Surrogate-model predictions

wurtzite AlN [P6$_{3}$mc, No. 186], $\mathrm{Va_{Al}}$–$\mathrm{N_{i}}$ center by estimated hybrid DFT (HSE06) (remark: shallow levels aren't counted) -> charge-state transition level (+2/+1) referenced to the VBM 1.03 eV
zinc-blende SiGe [F-43m], Pd on Si's site next to Sn on Ge's site, an ordered alloy by ML-estimated hybrid DFT (HSE06) (remark: shallow levels aren't counted) -> acceptor ionization energy (0/-1) 0.56 eV
4H-SiC [P6$_{3}$mc, No. 186], $\mathrm{F_{C}}$–$\mathrm{O_{C}}$ center by ML-hybrid DFT (HSE06) (remark: shallow levels aren't counted) -> charge-state transition level (+3/+2) referenced to the VBM 1.44 eV
hexagonal La$_{2}$O$_{3}$, $\mathrm{Ca_{La}}$–$\mathrm{Nb_{La}}$ center by estimated hybrid DFT (HSE06) (remark: shallow levels aren't counted) -> acceptor ionization energy (0/-1) 4 eV
diamond cubic Si [Fd-3m], vacancy of Si next to interstitial Cu by ML-predicted hybrid DFT (HSE06) (remark: shallow levels aren't counted) -> charge-state transition level (+1/0) referenced to the VBM 0.23 eV
monoclinic HfO$_{2}$, $\mathrm{Fe_{Hf}}$–$\mathrm{In_{Hf}}$ center by surrogate hybrid DFT (HSE06) (remark: shallow levels aren't counted) -> charge-state transition level (-2/-3) referenced to the VBM 3.63 eV
beta-Ga2O3 [C2/m], Ge on Ga's site next to Sr on Ga's site by estimated hybrid DFT (HSE06) (remark: shallow levels aren't counted) -> charge-state transition level (+1/0) referenced to the VBM 0.63 eV
argutite (GeO$_{2}$), $\mathrm{La_{Ge}}$–$\mathrm{N_{i}}$ center by ML-hybrid DFT (HSE06) (remark: shallow levels aren't counted) -> charge-state transition level (-1/-2) referenced to the VBM 3.12 eV
α-quartz SiO$_{2}$ [P3$_{2}$21, No. 154], $\mathrm{Ge_{Si}}$–$\mathrm{Y_{Si}}$ center by estimated hybrid DFT (HSE06) (remark: shallow levels aren't counted) -> charge-state transition level (+1/0) referenced to the VBM 0.97 eV
theta-Al$_{2}$O$_{3}$, $\mathrm{P_{O}}$–$\mathrm{Ni_{i}}$ center by ML-estimated hybrid DFT (HSE06) (remark: shallow levels aren't counted) -> acceptor ionization energy (0/-1) 4.46 eV
fluorite CaF$_{2}$, $\mathrm{Mo_{Ca}}$–$\mathrm{Va_{F}}$ center by estimated hybrid DFT (HSE06) (remark: shallow levels aren't counted) -> acceptor ionization energy (0/-1) 7.9 eV
InGaZnO$_{4}$ [P2/m, No. 10], $\mathrm{Cd_{In}}$–$\mathrm{Va_{In}}$ center, modeled as an ordered alloy by surrogate hybrid DFT (HSE06) (remark: shallow levels aren't counted) -> charge-state transition level (-3/-4) referenced to the VBM 2.07 eV
diamond-cubic Ge [Fd-3m, No. 227], $\mathrm{Cl_{Ge}}$–$\mathrm{Cr_{i}}$ center by ML-predicted hybrid DFT (HSE06) (remark: shallow levels aren't counted) -> acceptor ionization energy (0/-1) 0.72 eV
beta-Si$_{3}$N$_{4}$, $\mathrm{La_{Si}}$–$\mathrm{Va_{N}}$ center by ML-estimated hybrid DFT (HSE06) (remark: shallow levels aren't counted) -> acceptor ionization energy (0/-1) 3.46 eV